Read every value below as a machine-learned estimate of what the stated method would give, not as a calculation or measurement. Some random noise has been added.

For O on Si's site next to Sr on Ge's site in zinc-blende SiGe (F-43m, an ordered alloy), the complex binding energy for neutral pair from neutral constituents (> 0 is attractive) expected from surrogate DFT-HSE06 is 3.5 eV.
As for As on C's site next to B on Si's site in 3C-SiC (F-43m), the binding energy (positive if they attract) (between neutral defects) with surrogate DFT-HSE06 comes out at 3.2 eV.
In this work, the attachment energy (one extra neutral interstitial joining a neutral cluster, positive if bound) for one Ta atom in an interstitial position added to a single Te4V defect in diamond-cubic Ge (Fd-3m) at the surrogate DFT-HSE06 level is 1.2 eV.
What does surrogate r2SCAN+rVV10 give for the relaxed work of separation (impurity left on the energetically preferred surface) of NiAl (110) in contact with HfSi2 (101) across an interface containing an amount of O equivalent to 1/4 ML (remark: this method has passed no lab check, and failed one on pairs that react)? 2.19 J/m².
Entry for an interface between VGe2 (CrSi2 type) and SiGe (110) containing substitutional S (remark: an idealized interface): surrogate DFT-r2SCAN interfacial segregation energy (energy at the preferred interface site, taking the semiconductor interior as zero) = -2.7 eV.
Property: relaxed work of separation (cost per unit area of detaching the film, with the impurity on the more favourable face); system: a film of La (111) on Hf-ended HfB2 (0001) with C at a dose of 1.0e15 cm^-2 at the interface (remark: not checked against measurements); surrogate DFT-r2SCAN value: 3.9 J/m².
Based on surrogate DFT-r2SCAN, the film-substrate work of separation (including relaxation, with the impurity remaining on the surface where it is more stable) for the Au (111)/LaGaO3 (010) interface with 1.3e15 O atoms per square centimetre (remark: not checked against measurements) is estimated at 0.7 J/m².
The table lists the surrogate DFT-HSE06 binding energy (positive if they attract) (between neutral defects) for Mo on Ge's site next to interstitial vanadium in diamond-cubic Ge (Fd-3m) as 2.3 eV.
